These calculated values have been blurred a little, so none is exact.

If you need the binding energy (positive if they attract) (Fermi level at mid-gap) for a pair made of hydrogen in an interstitial position and boron on the aluminum site in 2H-AlN, approximate HSE gives about 1.5 eV.
What does approximate HSE give for the binding energy (positive if they attract) (Fermi level at the conduction band's bottom) of a pair made of scandium on the silicon site and scandium on the silicon site in 4H-SiC (P6_3mc)? -0.5 eV.
Going by approximate PBE0, the binding energy (positive if they attract) (La_Hf(0) + Si_Hf(+2) → La_Hf–Si_Hf(+2)) for La on Hf's site next to Si on Hf's site in HfSiO4 (I41/amd) (remark: the host may rearrange around Si_Hf(+2)) should be about 0.64 eV.
For a pair made of an oxygen vacancy and carbon on the oxygen site in α-Al2O3 (remark: the host may rearrange around C_O–v_O(-2)), we find the approximate r²SCAN binding energy (positive if they attract) (C_O(-2) + v_O(0) → C_O–v_O(-2)) to be 0.62 eV.
Our approximate HSE estimate of the binding energy (positive if they attract) (C_N(-1) + Li_Al(-1) → C_N–Li_Al(-2)) for a pair made of lithium on the aluminum site and carbon on the nitrogen site in 2H-AlN (remark: C_N–Li_Al can rearrange into a lower defect) is 0.68 eV.
Entry for a pair made of a zinc vacancy and lithium on the zinc site in wurtzite ZnO (P6_3mc) (remark: Li_Zn probably holds its hole too weakly here): approximate PBE0 binding energy (positive if they attract) (Li_Zn(-1) + v_Zn(-2) → Li_Zn–v_Zn(-3)) = about -0.7 eV.
The short answer is that the approximate r²SCAN binding energy (positive if they attract) (La_Al(+2) + Mg_Al(0) → La_Al–Mg_Al(+2)) for a pair made of magnesium on the aluminum site and lanthanum on the aluminum site in alpha-Al2O3 (R-3c) is about 0.1 eV.
As for a pair made of hydrogen in an interstitial position and substitutional boron in C (Fd-3m), the binding energy (positive if they attract) (B_C(-1) + H_i(-1) → B_C–H_i(-2)) with approximate HSE comes out at about -0.87 eV.
Going by approximate r²SCAN, the binding energy (positive if they attract) (F_S(-1) + O_S(0) → F_S–O_S(-1)) for a pair made of oxygen on the sulfur site and fluorine on the sulfur site in 2H-MoS2 (P6_3/mmc) should be 0.6 eV.
For the binding energy (positive if they attract) (La_Hf(0) + Ti_Hf(0) → La_Hf–Ti_Hf(0)) of a pair made of titanium on the hafnium site and lanthanum on the hafnium site in HfZrO4 (Pc, an ordered alloy), approximate HSE yields about 0.02 eV.
We report the approximate r²SCAN binding energy (positive if they attract) (Sc_Mg(+1) + Ti_Mg(+1) → Sc_Mg–Ti_Mg(+2)) for a pair made of titanium on the magnesium site and scandium on the magnesium site in periclase (MgO) as -0.2 eV.
For reference, the approximate HSE binding energy (positive if they attract) (Ga_Al(0) + Si_Al(+1) → Ga_Al–Si_Al(+1)) for a pair made of silicon on the aluminum site and gallium on the aluminum site in 2H-AlN is 0.27 eV.
If approximate HSE is used for a pair made of nitrogen on the carbon site and chlorine on the carbon site in 4H-SiC, the resulting binding energy (positive if they attract) (Fermi level at the conduction band's bottom) is 0.50 eV.
For C on O's site next to La on Hf's site in monoclinic HfO2 (P21/c), the approximate HSE binding energy (positive if they attract) (Fermi level at the conduction band's bottom) is -1.1 eV.
Entry for a pair made of titanium on the magnesium site and boron on the magnesium site in MgO (Fm-3m) (remark: B_Mg–Ti_Mg can rearrange into a lower defect): approximate HSE binding energy (positive if they attract) (B_Mg(-1) + Ti_Mg(0) → B_Mg–Ti_Mg(-1)) = 0.5 eV.
